ML-r2SCAN+D3 predicts that amorphous Ge14Ga13Se56S17 (remark: a learned potential made the glass) has an E$_{form}$ of -0.25 eV per atom. ML-r2SCAN+rVV10 gives the AlGa$_{3}$N$_{4}$(010) [wurtzite (11-20)]/Xe(111) interface (remark: this method failed a lab check) a work of separation W$_{sep}$ of 0.19 J m⁻². ML-r2SCAN+rVV10 gives amorphous La53Zr33Ni14 oxynitride with 27% N (remark: a learned potential made the glass) an E$_{form}$ of -2.94 eV per atom. an ML model of a dielectric-dependent hybrid + SOC gives the junction between β-Al$_{0.25}$In$_{0.25}$Ga$_{1.5}$O$_{3}$ and β-(Al$_{0.75}$In$_{0.25}$)$_{2}$O$_{3}$ on a (001) β-Ga$_{2}$O$_{3}$ substrate (remark: this method failed a lab check) a VBM of β-Al$_{0.25}$In$_{0.25}$Ga$_{1.5}$O$_{3}$ relative to β-Al$_{1.5}$In$_{0.5}$O$_{3}$ of 0.29 eV.